"Mn3O0.2925N1.6575","ML-estimated formation enthalpy","-0.58 eV/atom"
The ML-estimated enthalpy of formation ΔH_f of Ni2GeH2O5 is -1.46 eV/atom.
In addition, the ML-estimated enthalpy of formation of CaTaC2 (R-3m) is -0.43 eV atom⁻¹.
The ML-estimated energy of formation of La3Pt4Zn4 is of order -0.70 eV/atom.